# Predictions of a model fitted to DFT for known or invented materials (not calculations)

Ca4Ga4Ge4IBr3 (space group P63/mmc)
functional: ML-DFT-r2SCAN
remark: without LO-TO splitting
maximum zone-center phonon frequency (no LO-TO splitting): 288 cm^-1

YNi3 on BP(110)
functional: ML-DFT-r2SCAN
energy per unit interface area: 0.65 J/m2

RuIr₁₅Bi₈P₈ (space group C2, #5)
functional: ML-r²SCAN+rVV10
formation enthalpy: -0.24 eV atom⁻¹

In0.3125Ga0.6875P/GaP0.75Sb0.25 on GaP(001)
functional: ML-HSE06 + SOC
remark: this method failed a lab check
valence-band edge of In₀.₃₁₂₅Ga₀.₆₈₇₅P above that of GaP₀.₇₅Sb₀.₂₅: -0.63 eV

AgHg₂BS₄ (space group Pmn2₁, #31), magnesium-on-mercury substitution
functional: an ML model of the study of a defect (r²SCAN, against HSE06's band edges)
remark: further charges may be stable
defect formation energy for a midgap Fermi level, minimized over the allowed atomic chemical potentials: 0.00 eV

amorphous La45Ni32W23 oxide
functional: ML-r²SCAN with HSE06's shift
remark: a learned potential made the glass; this method failed a lab check
estimated optical band gap (Tauc): 4.27 eV

a-Hf₁₇.₇La₁₆Y₁₀.₆O₁₆.₁N₃₉.₅
functional: ML-DFT-r2SCAN
remark: a learned potential made the glass
total dielectric constant (electronic + ionic): 24.7

TiTa2Pt (space group P42/mmc)
functional: ML-DFT-r2SCAN
resistivity ρ at 300 K: 36.3 uOhm cm

Rb₃NaRu₂Br₉ (space group P-3m1, #164)
functional: ML-r²SCAN+rVV10
formation enthalpy: -1.21 eV atom⁻¹

antiperovskite K₃OI(100)/tetragonal CaO₂(001) heterointerface
functional: ML-r²SCAN+rVV10 with HSE06 band edges
valence-band edge of K₃OI above that of CaO₂: 1.56 eV

a-Ti₁₄.₅Ta₁₂Al₅.₈O₆₇.₇
functional: ML-r²SCAN+rVV10
remark: a learned potential made the glass
E: 108 GPa

TaV2 on Si(001), with segregated W
functional: ML-r²SCAN with HSE06 band edges
remark: this method failed a lab check
Ec − EF at the interface: 0.45 eV

Sr3Pt2AlO9 (space group P-3m1)
functional: ML-r²SCAN+U
plasma frequency: 1.68 eV

Ag₂HgGeTeS₃(010) (space group Cm, #8)
functional: an ML model of the study of adsorption in HSE06+D4 (starting from r²SCAN+rVV10's structures)
E_ads of CO (HSE06+D4): -0.39 eV

V₃Mo₂Cr (space group Cmmm, #65)
functional: ML-DFT-r2SCAN
formation enthalpy: -0.05 eV atom⁻¹

NbPtSi on Si(001), with segregated La
functional: ML-r²SCAN with HSE06 band edges
remark: this method failed a lab check
Ec − EF at the interface: 0.43 eV

Ca₄OBr₆ (space group P6₃mc, #186)
functional: ML-DFT-HSE06
estimated E_gap: 5.83 eV

V₃In₉S₄Br₂₄Cl₄ (space group P6₃mc, #186)
functional: ML-r²SCAN+U+rVV10
remark: without LO-TO splitting
maximum zone-center phonon frequency (no LO-TO splitting): 397 cm^-1

bilayer CaSeO3
functional: ML-r²SCAN+rVV10
remark: this method failed a lab check
separation work: 0.311 J/m2

HSrPO₄(100) (space group I-4, #82)
functional: ML-DFT-r2SCAN
ionisation energy: 7.16 eV

MoSi₂/β-Ga₂O₃(100) Schottky junction
functional: ML-DFT-r2SCAN
energy per unit interface area: 1.00 J/m2

CuMgTe₂O₇ (space group Ama2, #40), bromine-on-oxygen substitution
functional: ML-r²SCAN with HSE06 band edges
remark: further charges may be stable
charge-state transition level (+1/0) referenced to the VBM: 2.37 eV

Ba₂RhO₅(010) (space group P2₁/c, #14)
functional: ML-DFT-r2SCAN
surface energy: 0.55 J/m2

Sc₂Rh₅SiB₂ (space group P4/mbm, #127)
functional: ML-DFT-r2SCAN
bulk modulus: 225 GPa